README: all listed values are machine-learned estimates of what the stated method would give and should not be cited as calculations or measurements. Some random noise has been added.

In the ML-estimated HSE06 description of a single molybdenum interstitial attached to a complex of one vacancy and four Bi on adjoining lattice sites in Si (remark: all defects neutral), the stepwise interstitial binding energy is 0.77 eV.
For an extra cobalt atom between lattice sites at the interface of Si(111) with an overlayer of LaOs2 (relaxed from COD 1537874) (remark: an idealized interface), the interface segregation energy at the ML-estimated r²SCAN level of theory is -1.9 eV.
The ML-estimated r²SCAN prediction for the energy of segregation (dopant at the optimal interface site minus dopant in the semiconductor) of the bismuth-on-Si substitution at an interface site in the Pt/Si(001) stack (remark: an idealized interface) is -1.0 eV.
For the complex formed by an interstitial H atom and an interstitial vanadium atom in cubic zinc telluride (F-43m), the binding energy of the complex for neutral defects (positive = bound) at the ML-estimated HSE06 level of theory is about 2.2 eV.
As for phosphorus on a host lattice site at the junction of VGe2 and Si(001) (remark: an idealized interface), the segregation energy (final minus initial energy as the dopant leaves the semiconductor interior for the best interface site) with ML-estimated r²SCAN comes out at -0.9 eV.
At the ML-estimated HSE06 level, the binding energy (positive if they attract) (between neutral defects) for interstitial Mn next to interstitial N in zinc-blende GaAs (F-43m) is about 2.67 eV.
If you need the dopant segregation energy (positive if the dopant prefers the semiconductor interior to every interface site) for a substitutional beryllium atom in the interfacial region of NbAu2 (relaxed from COD 1510446)/Si(111) (remark: an idealized interface), ML-estimated r²SCAN gives -1.6 eV.
Note that the ML-estimated HSE06 binding energy of the complex (energy released on pairing) for neutral defects for Br on Ge's site next to P on Ge's site in diamond-cubic Ge (Fd-3m) is 1.6 eV.
Density functional theory with ML-estimated HSE06 puts the E_bind (neutral pair from neutral constituents, isolated defects minus complex) for B on Si's site next to interstitial Fe in zinc-blende SiGe (F-43m, an ordered alloy) at about 1.46 eV.
With exchange and correlation described by ML-estimated r²SCAN, the work of separation for Li2O(110) (antifluorite structure) covered first with 5.7 atoms of silicon per square nanometre and then with NiAl(110) (remark: not checked against measurements) is about 1.3 J/m².
The energy of segregation (dopant at the optimal interface site minus dopant in the semiconductor) obtained with ML-estimated r²SCAN for zinc substituting for Si at the interface between Sn (white tin) and Si(001) (remark: an idealized interface) is -1.81 eV.
The ML-estimated r²SCAN data give the interfacial segregation energy (energy at the preferred interface site, taking the semiconductor interior as zero) for an interface between Nb3In and Si(111) containing a single aluminum atom replacing Si (remark: an idealized interface) as about -1.3 eV.
In ML-estimated HSE06, the binding energy (positive if they attract) (between neutral defects) associated with a defect pair of the Nb interstitial and substitutional vanadium in germanium is 2.3 eV.
For Ba<sub>Al</sub>–O<sub>i</sub> in θ-aluminium oxide, we find the ML-estimated HSE06 pairing energy for neutral defects (positive means attraction) to be 1.1 eV.
The ML-estimated r²SCAN result for the best-site segregation energy of antimony on the Si sublattice sitting between the Ni2Si film and the SiGe(110) surface (remark: an idealized interface) is about -0.30 eV.
For the Pt_Si-Pd_i complex in diamond cubic Si, the binding energy Eb (positive means attraction) for neutral defects at the ML-estimated HSE06 level of theory is 2.0 eV.
Density functional theory with ML-estimated r²SCAN puts the segregation energy (dopant energy at the best interface site minus that inside the semiconductor) for an interface between Rh2Ge and SiGe(001) containing an extra nickel atom between lattice sites (remark: an idealized interface) at -1.7 eV.
